Compound & Symmetry & System & Theory & Remark & Result \\
\hline
Cs$_3$Lu$_3$HfO$_8$ & P6$_3$/m, No. 176 & - & ML-DFT-r2SCAN & - & electron effective mass 0.57 electron masses \\
CaI$_2$ & P$\bar{3}$m1, No. 164 & T = 300 K & ML-r2SCAN+rVV10 & - & isotopically pure lattice thermal conductivity 2.30 W/(m K) \\
Sb (0001)/rhombohedral trifluoride-structured AlF$_3$ (11$\bar{2}$0) interface & - & - & ML-r2SCAN+rVV10 & this method failed a lab check & work of separation 0.19 J/m² \\
YMnNi$_2$Ge$_2$ & P$\bar{3}$m1, No. 164 & (01$\bar{1}$2) slab & an ML model of the study of adsorption in HSE06+D4 (starting from r2SCAN's structures) & - & adsorption energy of H by HSE06+D4 -0.88 eV \\
Sc6Hf2N7 & Fm-3m & (331) surface & an ML model of the study of adsorption in HSE06+D4 (starting from r2SCAN's structures) & - & adsorption energy of H by HSE06+D4 -1.39 eV \\
Al3Co5O12 & F222 & neutral O vacancy, O-rich & ML-DFT-r2SCAN & - & formation energy 3.93 eV \\
amorphous Co39B21Si18Al22 & - & - & ML-DFT-r2SCAN & a learned potential made the glass; the modulus is about 15% above a fully relaxed glass's & Young's modulus 187 GPa \\
Sr$_2$BeP$_2$ & Cmc2$_1$, No. 36 & (130) slab & ML-DFT-r2SCAN & - & ionization energy 3.27 eV \\
crystalline TiMoC$_2$/ZrO$_2$, with 2 interfacial O atoms per nm² & - & - & ML-DFT-r2SCAN & a learned potential made the glass & unrelaxed work of separation 3.47 J/m² \\
Ge$_2$Se$_3$ & Pmm2, No. 25 & neutral point defect Va$_\text{Ge}$, Ge-rich & ML-DFT-r2SCAN & - & formation energy 0.67 eV \\
TlCo$_2$Se$_4$ & R$\bar{3}$m, No. 166 & (0001) slab & ML-DFT-r2SCAN & - & adsorption energy of N by r2SCAN 2.46 eV \\
BaMgMnS$_3$ & Cmcm, No. 63 & - & ML-r2SCAN+rVV10 & - & hole mass 3.01 m_e \\
1L PtSe$_2$ contacted by Td-MoTe$_2$ & - & - & ML-r2SCAN+rVV10 with HSE06 band edges & this method failed a lab check & electron barrier 0.81 eV \\
SrCa$_2$In$_6$O$_{12}$ & P$\bar{6}$, No. 174 & - & ML-DFT-r2SCAN & without LO-TO splitting & highest zone-center phonon 627 cm⁻¹ \\
SiGeH$_2$S$_3$ & P$\bar{4}$2$_1$c, No. 114 & - & ML-G0W0 with spin-orbit coupling & - & estimated band gap 4.77 eV \\
Pnma MoO$_3$ (100) on top of Pmc2$_1$ InGaN$_2$ (100) [wurtzite (11-20)] & - & - & ML-r2SCAN+rVV10 & this method failed a lab check & work of separation 0.60 J/m² \\